Estimates, from a fitted model

Columns: ML-estimated Poisson's ratio; ML-estimated heat conductivity [W/m·K]; ML-estimated formation enthalpy per atom [eV/atom]; ML-estimated bulk modulus B [GPa]
NaTi0.68Mn1.32S4 is 0.30 1.51 -1.18 44.1
Al18Ni10Sb7 is 0.28 39.2 -0.40 104
Nd2C2O7 is 0.30 1.50 -2.78 98
MnCoCr is 0.26 15.0 -0.07 153
LiFeCl3 is 0.30 1.29 -1.53 25.4
Mn2AlGa2 is 0.24 7.7 -0.24 88
Cu0.02Ni0.98B2 is 0.29 46.1 -0.18 239
Pt2Ge is 0.38 67 -0.39 198
CsBiO2 (C2/c, No. 15) is 0.30 1.14 -1.44 24.0
Sc7C2I12N is 0.27 1.48 -1.36 27.0
NdAl0.9021Ga0.0279Ge0.98 is 0.23 2.80 -0.76 82
LaSm2TaO7 is 0.27 1.05 -3.68 141
Ni3P2 is 0.34 20.2 -0.53 178
Er3Rb2 is 0.26 3.48 0.07 13.5
Ti5Sb2 is 0.30 6.3 -0.52 110
FeNbTa is 0.32 14.4 -0.11 222
La2C2.7987O0.1473 is 0.29 2.51 -0.49 92
HgSe0.06O0.94 is 0.36 1.49 -0.50 52
Ba2B5H3O11 is 0.29 2.03 -2.55 47.0
YbW2 is 0.32 19.2 0.05 171
AlNi2B2 is 0.28 33.5 -0.37 191
Ce11Pb3C8 is 0.27 2.88 -0.53 69
Nd0.4Cd0.6 is 0.32 13.1 -0.42 54
Ca4AlGe4 is 0.21 2.79 -0.62 55
TaRh2 is 0.34 11.3 -0.55 263
Mn3Fe2Sb4S12 is 0.30 1.17 -0.54 38.2
TeCl4S6N2 is 0.30 1.07 0.02 12.6
CaNdAu is 0.34 13.2 -0.63 46.1
MnNi6SiC4 is 0.32 11.1 -0.08 197
NbNi3Ag9 is 0.35 38.6 0.10 129
YP2 (P6/mmm, No. 191) is 0.24 4.63 -1.17 82
Al0.63Sn0.37Cr2C (P6_3/mmc, No. 194) is 0.23 7.4 -0.15 153